Machine-learning estimates, not calculations

At the surrogate r2SCAN+rVV10 level, the cubic SrHg(110)/tetragonal CuInS<sub>2</sub>(103) interface (remark: this method failed a lab check: work of separation) shows a work of separation of 1.86 J/m².
At the surrogate r2SCAN+rVV10 level, Sr(001) on YOF(0001) (rhombohedral oxyfluoride structure) (remark: this method failed a lab check: a work of adhesion's change between two substrates) shows a work of separation of 0.51 J/m².
At the surrogate r2SCAN+rVV10 level, the D019 Ti<sub>3</sub>Al(20-21)/hexagonal TaB<sub>2</sub>(0001) interface shows a work of separation of 5.73 J/m².
According to surrogate r2SCAN+rVV10, the cubic MgAu(111)/D03 LaMg<sub>3</sub>(111) interface has a work of separation of 2.53 J/m².
At the surrogate r2SCAN+rVV10 level, the β-Ta<sub>2</sub>N(10-10)/rosiaite-type PbSb<sub>2</sub>O<sub>6</sub>(10-11) interface (remark: this method failed a lab check: work of separation) shows a work of separation of 3.44 J/m².
At the surrogate r2SCAN+rVV10 level, the orthorhombic Ca<sub>2</sub>Ge(001)/tetragonal TeO<sub>2</sub>(100) interface shows a work of separation of 2.62 J/m².
At the surrogate r2SCAN+rVV10 level, the cubic VH<sub>2</sub>(111)/tetragonal MgH<sub>2</sub>(100) interface (remark: this method failed a lab check: work of separation) shows a work of separation of 1.43 J/m².
At the surrogate r2SCAN+rVV10 level, P-62m TaN(10-10) on Pm-3m Ni3Si(100) shows a work of separation of 4.63 J/m².
According to surrogate r2SCAN+rVV10, Os(0001) in contact with Mo-terminated MoB<sub>2</sub>(0001) (remark: this method has passed no lab check, and failed one on pairs that react) has a work of separation of 5.66 J/m².
At the surrogate r2SCAN+rVV10 level, the MoSi2-type OsAl<sub>2</sub>(001)/rhombohedral CuInO<sub>2</sub>(01-12) interface shows a work of separation of 2.37 J/m².
At the surrogate r2SCAN+rVV10 level, Pm-3m YbPd(111) on I4/mmm NbPd3(112) shows a work of separation of 3.08 J/m².
According to surrogate r2SCAN+rVV10, the orthorhombic CuSe<sub>2</sub>(010)/orthorhombic TcP<sub>3</sub>(100) interface (remark: this method failed a lab check: work of separation) has a work of separation of 1.42 J/m².
According to surrogate r2SCAN+rVV10, Fddd TiSi2(111) on Fm-3m ScSe(100) has a work of separation of 1.21 J/m².
According to surrogate r2SCAN+rVV10, Fm-3m Li2O(111) on P-3m1 SnSe2(0001) has a work of separation of 0.33 J/m².
At the surrogate r2SCAN+rVV10 level, the MAX-phase V<sub>2</sub>GaC(0001)/rhombohedral CdCl<sub>2</sub>(0001) interface (remark: this method failed a lab check: work of separation) shows a work of separation of 1.51 J/m².
According to surrogate r2SCAN+rVV10, Im-3m W(111) on Im-3m Na(110) has a work of separation of 1.47 J/m².